Estimated by a model fitted to DFT

Calculations on the Nb21S8(100)/WSi2(101) interface with ML-r²SCAN+rVV10 yield a work of separation of 3.46 J/m².

With ML-r²SCAN+rVV10, we obtain for the Pt(100)/ZrSiSe(001) interface a work of separation of 1.69 J/m².

With ML-r²SCAN+rVV10, we obtain for the TmAu(110)/W5Si3(110) interface a work of separation of 3.2 J/m².

With ML-r²SCAN+rVV10, we obtain for the RuAl(110)/B-terminated aluminium diboride-type AlB2(0001) interface (remark: this method has passed no lab check, and failed one on pairs that react) a work of separation of 4.13 J/m².